Estimated by a model fitted to DFT

At the ML-predicted hybrid DFT (HSE06) level, Pt migration by the interstitial mechanism in BeO (P63mc) (wurtzite, charge +2) shows a migration barrier of 1.68 eV.
At the ML-predicted DFT (r2SCAN) level, migration of the copper interstitial in diamond-cubic germanium (#227) (q=0) shows a migration barrier of 0.13 eV.
At the ML-estimated DFT (r2SCAN) level, migration of the copper interstitial in zircon-type hafnium orthosilicate (#141) (q=0) shows a migration barrier of 0.16 eV.
At the surrogate DFT (r2SCAN) level, In migration by the vacancy mechanism in SiC (P63mc) (4H, on C's site, paired with a vacancy of C, charge 0) shows a migration barrier of 6 eV.
According to ML-estimated DFT (r2SCAN), migration of the arsenic interstitial in zinc-blende ZnS (#216) (q=0) has a migration barrier of 0.65 eV.
According to estimated DFT (r2SCAN), migration of the zirconium interstitial in β-silicon nitride (#176) (q=0) has a migration barrier of 0.68 eV.
At the ML-predicted DFT (r2SCAN) level, migration of the arsenic interstitial in zinc-blende ZnSe (#216) (q=0) shows a migration barrier of 0.5 eV.
According to ML-estimated DFT (r2SCAN), Ta migration by the interstitial mechanism in ZnTe (F-43m) (zinc-blende, charge +5) has a migration barrier of 1.79 eV.
At the ML-DFT (r2SCAN) level, migration of the molybdenum interstitial in rhombohedral LAO (#167) (q=+2) shows a migration barrier of 2.32 eV.
According to ML-DFT (r2SCAN), migration of the antimony interstitial in diamond-cubic silicon (#227) (q=0) has a migration barrier of 0.71 eV.
At the ML-estimated DFT (r2SCAN) level, As migration by the interstitial mechanism in WSe2 (P63/mmc) (bulk 2H, charge +1) shows a migration barrier of 0.97 eV.
According to estimated DFT (r2SCAN), Sr migration by the vacancy mechanism in MgO (Fm-3m) (rock-salt, on Mg's site, paired with a vacancy of Mg, charge -2) has a migration barrier of 2.49 eV.
According to surrogate DFT (r2SCAN), Zn migration by the vacancy mechanism in TiC (Fm-3m) (rock-salt, on C's site, paired with a vacancy of C) has a migration barrier of 4.34 eV.
According to estimated DFT (r2SCAN), Zn migration by the interstitial mechanism in AlAs (F-43m) (zinc-blende, charge +2) has a migration barrier of 0.53 eV.
According to ML-estimated DFT (r2SCAN), V_Zr-mediated Ge_Zr diffusion in tetragonal zirconium dioxide (#137) (q=-4) has a migration barrier of 2.83 eV.
At the ML-predicted DFT (r2SCAN) level, V_Ta-mediated F_Ta diffusion in bcc tantalum metal (#229) shows a migration barrier of 1.12 eV.
According to ML-hybrid DFT (HSE06), Zr migration by the vacancy mechanism in CaF2 (Fm-3m) (fluorite-type, on Ca's site, paired with a vacancy of Ca, charge -2) has a migration barrier of 2.4 eV.
At the ML-DFT (r2SCAN) level, Mn migration by the interstitial mechanism in HfZrO4 (Pc) (ordered ferroelectric, charge +1) shows a migration barrier of 1.67 eV.
At the estimated DFT (r2SCAN) level, migration of the fluorine interstitial in bixbyite yttria (#206) (q=+1) shows a migration barrier of 1.94 eV.
At the surrogate hybrid DFT (HSE06) level, vanadium migration by the interstitial mechanism in InP (F-43m) (zinc-blende, charge +5) shows a migration barrier of 2.36 eV.
At the ML-predicted DFT (r2SCAN) level, migration of the silver interstitial in wurtzite aluminum nitride (#186) (q=+2) shows a migration barrier of 1.03 eV.
According to ML-predicted hybrid DFT (HSE06), migration of the copper interstitial in wurtzite zinc(II) oxide (#186) (q=+2) has a migration barrier of 0.58 eV.
According to ML-predicted DFT (r2SCAN), migration of the iron interstitial in orthorhombic disilicon dinitride oxide (#36) (q=+1) has a migration barrier of 0.46 eV.
According to surrogate hybrid DFT (HSE06), migration of the cobalt interstitial in rhombohedral lithium tantalate (#161) (q=+3) has a migration barrier of 2.26 eV.
At the surrogate DFT (r2SCAN) level, migration of the silicon interstitial in bixbyite indium(III) oxide (#206) (q=0) shows a migration barrier of 1.42 eV.
At the estimated DFT (r2SCAN) level, migration of the platinum interstitial in zinc-blende gallium antimonide (#216) (q=0) shows a migration barrier of 0.48 eV.
According to surrogate DFT (r2SCAN), migration of the argon interstitial in cuprite copper(I) oxide (#224) (q=0) has a migration barrier of 0.38 eV.
According to ML-estimated DFT (r2SCAN), migration of the germanium interstitial in zinc-blende boron nitride (#216) (q=+2) has a migration barrier of 2.64 eV.
At the surrogate DFT (r2SCAN) level, migration of the nitrogen interstitial in garnet Y3Al5O12 (#230) (q=+1) shows a migration barrier of 1.25 eV.
At the estimated DFT (r2SCAN) level, migration of the lanthanum interstitial in zinc-blende gallium(III) phosphide (#216) (q=+3) shows a migration barrier of 1.49 eV.
According to ML-estimated DFT (r2SCAN), migration of the helium interstitial in ordered zinc-blende In0.5Ga0.5As (#115) (q=+2) has a migration barrier of 0.68 eV.
According to ML-estimated DFT (r2SCAN), migration of the chromium interstitial in polar orthorhombic hafnia (#29) (q=+6) has a migration barrier of 2.35 eV.